Estimated by a model fitted to DFT

Pm-3m ScAl3(111) on R-3m B(10-11); ML-predicted r²SCAN+rVV10 (remark: this method failed a lab check: work of separation); work of separation per unit area 3.1 J m⁻²
orthorhombic Ti9Se2(010) covered by hexagonal LaZn5(10-10); ML-predicted r²SCAN+rVV10; work of separation per unit area 2 J m⁻²